# Approximate values from a learned model for known or invented materials

| crystal | space group | method | intrinsic resistivity at 300 K [μΩ-cm] |
|---|---|---|---|
| Mo<sub>3</sub>NbW<sub>6</sub> | P2<sub>1</sub>/m | ML-DFT (r2SCAN) | 5.9 |
| Ti10Sn2C9 | R-3m | ML-DFT (r2SCAN) | 23.0 |
| SmPtSn | P-62m | ML-DFT (r2SCAN) | 34.7 |
| C11b CuZr<sub>2</sub> | - | ML-DFT (r2SCAN) | 35.8 |
| Fe<sub>2</sub>Ni<sub>3</sub>Rh<sub>3</sub> | Pmmm | ML-DFT (r2SCAN) | 7.1 |
| AlGeSe<sub>4</sub> | I-42m | ML-DFT (r2SCAN) | 71 |
| Re<sub>3</sub>W | P6<sub>3</sub>/mmc | ML-PBEsol + SOC | 30.7 |
| Al<sub>10</sub>Ga<sub>3</sub>HfNaZn | P4mm | ML-DFT (r2SCAN) | 13.2 |
| Se<sub>3</sub>Sn<sub>4</sub> | R-3m | ML-DFT (r2SCAN) | 70 |
| GeH<sub>2</sub>NiZr | P6<sub>3</sub>/mmc | ML-DFT (r2SCAN) | 19.5 |
| B<sub>6</sub>NbTi<sub>2</sub> | R-3m | ML-DFT (r2SCAN) | 7.4 |
| EuIn<sub>2</sub> | Fd-3m | ML-DFT (PBEsol) | 23.6 |
| Ba3Ga3Fe5Ge2Pd2 | R-3m | ML-DFT (PBEsol) | 116 |
| NbRh<sub>2</sub>Si | P4/mmm | ML-DFT (r2SCAN) | 15.1 |
| Au<sub>6</sub>Bi<sub>3</sub>Sb<sub>2</sub>Sc<sub>5</sub>Se<sub>4</sub> | P-1 | ML-DFT (r2SCAN) | 60 |
| As<sub>2</sub>Hf | Fddd | ML-DFT (r2SCAN) | 38.5 |
| HNi<sub>3</sub>Si | R-3c | ML-DFT (PBEsol) | 14.1 |
| Co<sub>3</sub>Ir<sub>5</sub>Nb<sub>3</sub>Ru<sub>3</sub>Zn<sub>30</sub> | Cmmm | ML-DFT (r2SCAN) | 55 |
| In<sub>15</sub>S<sub>27</sub>Sn<sub>5</sub> | P-4m2 | ML-DFT (r2SCAN) | 130 |
| FeAl3 | Pm-3m | ML-DFT (r2SCAN) | 24.1 |
| B<sub>6</sub>Ba<sub>9</sub>C<sub>3</sub>Hf<sub>2</sub>Si<sub>2</sub> | C2/c | ML-DFT (r2SCAN) | 118 |
| CuRh | R-3m | ML-DFT (r2SCAN) | 7.4 |
| SrY3CoCu3 | P-3m1 | ML-DFT (PBEsol) | 44.2 |
| Au<sub>3</sub>Mo<sub>2</sub>V<sub>3</sub> | Pmmm | ML-DFT (r2SCAN) | 49 |
| Al<sub>6</sub>Cu<sub>5</sub>Os | Immm | ML-DFT (r2SCAN) | 13.7 |
| BV | Pnma | ML-DFT (PBEsol) | 11.9 |
| ScMnAl | Cmcm | ML-DFT (r2SCAN) | 66 |
| Sm3Al2Ge5 | Pnma | ML-DFT (PBEsol) | 57 |
| Co<sub>3</sub>Cu<sub>6</sub>Ni<sub>12</sub>Si<sub>2</sub>V<sub>9</sub> | Cm | ML-DFT (PBEsol) | 89 |
| Sr4Hg3Sb | I4/mmm | ML-DFT (r2SCAN) | 63 |
| CGe | C2/m | ML-PBEsol + SOC | 14.6 |
| Rh<sub>3</sub>Sc<sub>2</sub>Si | P6<sub>3</sub>/mmc | ML-DFT (r2SCAN) | 35.8 |